Surrogate-model predictions

With ML-HSE06, we obtain for the Be_Mg-C_Mg complex in B1 MgO a binding energy in the neutral charge state of 1.51 eV.
Calculations on interstitial F immediately neighbouring the N_As substitutional defect in zinc-blende GaAs (space group F-43m) with ML-HSE06 yield a binding energy of the -1 complex of 0.34 eV.